Calculated results with some random noise added

{"compound": "α-Al2O3", "space_group": "R-3c", "system": "nearest-neighbor pair of a C_O substitution and C replacing an O atom", "method": "approximate HSE06", "remark": "C_O–C_O(+6) may not be converged; a level of C_O–C_O may be missing", "energy released by the reaction C_O(+3) + C_O(+3) → C_O–C_O(+6) [eV]": 0.3}
{"compound": "crystalline InGaZnO4, with Ga and Zn ordered in rows", "system": "nearest-neighbour pair of a single Ga vacancy and the Zn-on-Ga substitution", "method": "approximate HSE06", "remark": "Zn_Ga–v_Ga(+1) can rearrange into a lower defect; the host may rearrange around Zn_Ga–v_Ga(+1); the host may rearrange around Zn_Ga–v_Ga(0)", "E(+1/0) − E_VBM [eV]": 0.21}
{"compound": "β-Ga2O3", "system": "substitutional N on the O site and Ge substituting for Ga on neighbouring sites", "method": "approximate HSE06", "remark": "the host may rearrange around Ge_Ga–N_O(+3)", "binding energy for Ge_Ga(+1) + N_O(+2) → Ge_Ga–N_O(+3) [eV]": -1.14}
{"compound": "CdTe", "space_group": "F-43m", "system": "-2 state of Be on Cd moving with a neighbouring V_Cd, zinc-blende", "method": "approximate r2SCAN", "remark": "The lowest form's or the saddle's largest moves, in the smaller cell and then in HSE06, add up to over 0.8 Å, so HSE06's value is less sure", "energy barrier for diffusion (excluding formation) (in all three dimensions) [eV]": 1.37}
{"compound": "wurtzite GaN", "space_group": "P63mc", "system": "C_Ga-V_N pair", "method": "approximate HSE06", "remark": "C_Ga–v_N can rearrange into a lower defect", "binding energy at E_F = the conduction band's bottom [eV]": 1.75}
{"compound": "HfO2", "space_group": "P21/c", "system": "Sr migration by the vacancy mechanism, monoclinic, on Hf's site, paired with a vacancy of Hf, charge -6", "method": "approximate r2SCAN", "remark": "The guest and the vacancy have formal charges of one sign, so they may repel, and be kept together only by the definition", "migration barrier (within the (1 0 0) plane) [eV]": 3.28}
{"compound": "ZnTe", "space_group": "F-43m", "system": "Au migration by the interstitial mechanism, zinc-blende, charge +1", "method": "approximate r2SCAN", "remark": "The lowest form's or the saddle's largest moves, in the smaller cell and then in HSE06, add up to over 0.8 Å, so HSE06's value is less sure", "migration barrier (in all three dimensions) [eV]": 0.17}
{"compound": "α-quartz SiO2", "system": "As at a Si site next to a vacant Si site", "method": "approximate HSE06", "pair binding energy (As_Si(+1) + v_Si(-1) → As_Si–v_Si(0)) [eV]": 2.91}
{"compound": "SiGe, ordered as zinc blende (the real alloy is random)", "system": "tin in place of one germanium atom paired with a missing germanium atom", "method": "approximate HSE06", "remark": "Sn_Ge–v_Ge(-1) can rearrange into a lower defect; Sn_Ge(0) can rearrange into a lower defect; v_Ge(-1) can rearrange into a lower defect", "binding energy (positive if they attract) (Sn_Ge(0) + v_Ge(-1) → Sn_Ge–v_Ge(-1)) [eV]": 0.42}
{"compound": "In2O3", "space_group": "Ia-3", "system": "migration of interstitial Pt, bixbyite, charge +2", "method": "approximate r2SCAN", "remark": "r2SCAN's barrier changed by +0.32 eV from the smaller supercell to the larger, so it may not be converged in the cell's size", "migration barrier (in all three dimensions) [eV]": 1.24}
{"compound": "molybdenite (MoS2)", "space_group": "P63/mmc", "system": "Se at a site normally held by S in the first coordination shell of the O-on-S substitution", "method": "approximate HSE06", "equilibrium binding energy at the valence band's top [eV]": -0.06}
{"compound": "cuprite Cu2O", "system": "complex of a vacancy left by a missing O atom and the Zn-on-Cu substitution at nearest-neighbour separation", "method": "approximate HSE06", "transition level above valence band (+1/0) [eV]": 1.7}
{"compound": "3C-SiC", "system": "Hf atom at an interstitial site [+4]", "method": "approximate HSE06", "migration enthalpy (in all three dimensions) [eV]": 1.84}
{"compound": "α-Ge", "system": "complex of a V_Ge vacancy and interstitial Li", "method": "approximate HSE06", "remark": "the atom fills the vacancy", "-1/-2 level, VBM-referenced [eV]": 0.21}
{"compound": "zircon, ZrSiO4", "system": "N_O substitution beside lanthanum in place of one zirconium atom", "method": "approximate HSE06", "depth of the 0/-1 level below the CBM [eV]": 4.66}
{"compound": "fluorite CaF2", "system": "vacancy left by a missing F atom next to Y substituting for Ca", "method": "approximate HSE06", "transition level above valence band (0/-1) [eV]": 9.61}
{"compound": "HfZrO4", "space_group": "Pc", "system": "Y_Zr-Y_Zr pair, an ordered alloy", "method": "approximate HSE06", "transition level above valence band (0/-2) [eV]": 1.31}
{"compound": "monoclinic ZrO2", "system": "Fe interstitial in the +3 charge state, unpaired electrons: 3", "method": "approximate r2SCAN", "remark": "If the spin changes on the way, to 5 unpaired electrons, the barrier in r2SCAN could be as low as 2.87 eV; If the spin changes on the way, to 5 unpaired electrons, the barrier in HSE06 could be as low as 2.59 eV", "migration barrier (along [1 0 1]) [eV]": 3.71}
{"compound": "rutile SnO2", "system": "Al on Sn's site next to Zn on Sn's site", "method": "approximate HSE06", "remark": "the host may rearrange around Al_Sn–Zn_Sn(-1)", "binding energy at E_F = mid-gap [eV]": 0.61}
{"compound": "wurtzite ZnO", "system": "nearest-neighbour pair of one N atom in place of a host O atom and N at a site normally held by O", "method": "approximate HSE06", "Fermi-level-dependent binding energy at mid-gap [eV]": 2}
{"compound": "β-Si3N4", "system": "C on Si's site", "method": "approximate HSE06", "remark": "C_Si(-4) can rearrange into a lower defect; some electrons of C_Si(-4) may be the host's own; C_Si(-4) may not be converged", "(-2/-4) level measured from the valence band maximum [eV]": 5.71}
{"compound": "BAs", "space_group": "F-43m", "system": "interstitial Be atom [+2], zinc-blende", "method": "approximate r2SCAN", "hopping barrier for long-range diffusion (in all three dimensions) [eV]": 0.44}
{"compound": "ZB GaAs", "system": "one Cu atom in place of a host Ga atom immediately neighbouring Li at an interstitial site", "method": "approximate HSE06", "ε(0/-1) − E_V [eV]": 0.09}
{"compound": "hexagonal BN", "system": "Be replacing a B atom next to a V_B vacancy", "method": "approximate HSE06", "remark": "Be_B–v_B(-4) may not be converged; Be_B–v_B can rearrange into a lower defect; v_B(-3) may not be converged; v_B can rearrange into a lower defect", "energy gain upon Be_B(-1) + v_B(-3) → Be_B–v_B(-4) [eV]": -1.66}